Machine-learning estimates, not calculations

{"compound": "bixbyite Y2O3", "system": "As on the Y site paired with the O vacancy", "method": "ML-estimated HSE06", "binding energy of the +4 complex [eV]": -0.05}
{"compound": "α-quartz SiO2", "system": "single P atom replacing Si and an interstitial Cu atom on neighbouring sites", "method": "ML-estimated HSE06", "defect-pair binding energy for P_Si(+1) + Cu_i(+2) → P_Si–Cu_i(+3) [eV]": -2.03}
{"compound": "anatase (TiO2)", "system": "single O atom replacing Ti in the first coordination shell of Sc on the Ti sublattice", "method": "ML-predicted HSE06", "binding energy with the Fermi level at the conduction band's bottom [eV]": 0.23}
{"compound": "B4 ZnO", "system": "In on Zn's site next to interstitial Cu", "method": "ML-predicted HSE06", "fixed-charge binding energy for In_Zn(+1) + Cu_i(+2) → In_Zn–Cu_i(+3) [eV]": -1.1}
{"compound": "4H-SiC", "space_group": "P63mc", "system": "Cd on C's site next to interstitial N", "method": "ML-HSE06", "remark": "shallow levels aren't counted", "transition level below conduction band (-1/-2) [eV]": 0.24}
{"compound": "wurtzite GaN", "system": "Li_Ga-Sn_Ga complex", "method": "ML-HSE06", "E_B (neutral) [eV]": 3.23}
{"compound": "bulk hexagonal BN", "system": "one Fe atom in an interstitial position in the first coordination shell of one Sc atom in place of a host B atom", "method": "ML-predicted HSE06", "binding energy (positive if they attract) (Sc_B(-1) + Fe_i(-1) → Sc_B–Fe_i(-2)) [eV]": 1.49}
{"compound": "diamond cubic Si", "space_group": "Fd-3m", "system": "Cl_Si-Pt_Si pair", "method": "estimated HSE06", "remark": "shallow levels aren't counted", "+1/0 level, VBM-referenced [eV]": 0.84}
{"compound": "zinc-blende InP", "system": "Mo_In-Zn_In complex", "method": "estimated HSE06", "remark": "shallow levels aren't counted", "+2/+1 level, VBM-referenced [eV]": 0.46}
{"compound": "β-Ga2O3", "system": "As atom occupying an O site paired with Mo on the Ga site", "method": "estimated HSE06", "association energy for As_O(-1) + Mo_Ga(0) → As_O–Mo_Ga(-1) [eV]": 0.45}
{"compound": "α-Al2O3", "system": "complex of B on the Al site and Te in place of one O atom", "method": "ML-HSE06", "remark": "shallow levels aren't counted", "position of the +2/+1 level above the VBM [eV]": 1.99}
{"compound": "sinoite (Si2N2O)", "system": "Ba substituting for Si immediately neighbouring C at an interstitial site", "method": "surrogate HSE06", "binding energy for E_F pinned at the conduction band's bottom [eV]": -1.47}